Machine-learning estimates, not calculations

R-3m Bi(01-12) on Pnma Ni2Si(001)
functional: ML-predicted r²SCAN+rVV10
work of separation W_sep: 1.82 J/m²

hexagonal TaS2(0001)/NiAs-type RhTe(10-10) junction
functional: ML-predicted r²SCAN+rVV10
work of separation W_sep: 0.39 J/m²

P-3m1 Zr5Te6(10-11) on Cmc21 BaMgF4(010)
functional: ML-predicted r²SCAN+rVV10
remark: this method failed a lab check: work of separation
work of separation W_sep: 0.36 J/m²

tetragonal GeO2(100)/orthorhombic Rh2O3(001) junction
functional: ML-predicted r²SCAN+rVV10
work of separation W_sep: 1.9 J/m²

C49 ZrSi2(001)/cubic Si(110) junction
functional: ML-predicted r²SCAN+rVV10
remark: this method failed a lab check: work of separation
work of separation W_sep: 2.12 J/m²

Pb(001)/Ta2Si(101) stack
functional: ML-predicted r²SCAN+rVV10
remark: this method has passed no lab check, and failed one on pairs that react
work of separation W_sep: 1.76 J/m²

L12 Ni3Si(110)/Ruddlesden-Popper Ba2ZrS4(101) junction
functional: ML-predicted r²SCAN+rVV10
remark: this method failed a lab check: work of separation
work of separation W_sep: 1.4 J/m²

Fm-3m HoTe(100) on Fd-3m Fe3O4(100)
functional: ML-predicted r²SCAN+rVV10
work of separation W_sep: 2.13 J/m²

fluorite CaF2(110)/tetragonal Ga2Te5(101) junction
functional: ML-predicted r²SCAN+rVV10
work of separation W_sep: 0.52 J/m²

half-Heusler ThNiSn(110)/ilmenite-type CaSnO3(10-14) junction
functional: ML-predicted r²SCAN+rVV10
work of separation W_sep: 2.25 J/m²

trigonal IrGe4(10-10)/orthorhombic AgCu2PS4(010) junction
functional: ML-predicted r²SCAN+rVV10
remark: this method failed a lab check: work of separation
work of separation W_sep: 1.01 J/m²

cubic BaS(100)/trigonal Te(10-10) junction
functional: ML-predicted r²SCAN+rVV10
work of separation W_sep: 0.39 J/m²

Fm-3m HgF2(110) on Pmmm KAuO2(010)
functional: ML-predicted r²SCAN+rVV10
work of separation W_sep: 0.69 J/m²

Pm-3m ZrRh3(110) on P-62m TaN(10-11)
functional: ML-predicted r²SCAN+rVV10
work of separation W_sep: 3.79 J/m²

cubic ErSb(100)/cubic CdSe(100) junction
functional: ML-predicted r²SCAN+rVV10
remark: this method failed a lab check: work of separation
work of separation W_sep: 0.95 J/m²

monoclinic ZrSe3(001)/rhombohedral MgTiO3(01-12) junction
functional: ML-predicted r²SCAN+rVV10
work of separation W_sep: 0.4 J/m²